Compound  Symmetry  Case  Functional  Remark  Result
Cr2V3O12  R-3  -  ML-r2SCAN+U  -  energy of formation -2.08 eV/atom
Rh15FeO24  Pc  -  ML-r2SCAN+U  -  hole mass 6.6 m_e
Ca2Ba6As2Te5  R-3m  -  ML-r2SCAN+rVV10  -  shear modulus 20.0 GPa
amorphous Hf67La19Al14 oxide  -  -  ML-r2SCAN with HSE06's shift  a learned potential made the glass; this method failed a lab check  predicted Tauc gap 5.59 eV
P4/mmm NbRu(101) on P21/c LaVO4(001)  -  -  ML-r2SCAN+rVV10 with HSE06 band edges  this method failed a lab check  electron barrier 0.76 eV
BiHgAlO4  Cm  (20-1) facet  ML-DFT-r2SCAN  -  ionization energy 6.04 eV
SnIrLa4Si2  I4/mcm  (211) facet  ML-DFT-r2SCAN  -  surface energy 0.90 J/m2
hexagonal indium nitride (10-10) deposited on tetragonal Ba2HfS4(001)  -  -  ML-r2SCAN+rVV10 with HSE06 band edges  -  valence offset (film less substrate) 0.41 eV
Zn3Ag3Sc4  P4/mmm  -  ML-DFT-r2SCAN  -  bulk modulus 88 GPa
P63mc CdS(0001)B on P43212 ZnP2(001)  -  -  ML-r2SCAN+rVV10 with HSE06 band edges  -  valence offset (film less substrate) -0.74 eV
crystalline Zr3AlN4/a-Al2O3, interfacial oxygen 4.5 nm⁻²  -  -  ML-DFT-r2SCAN  a learned potential made the glass  unrelaxed work of separation 4.58 J/m²
Y4Lu6Te15  R-3c  (10-14) facet  ML-r2SCAN+rVV10  -  ionization energy 5.28 eV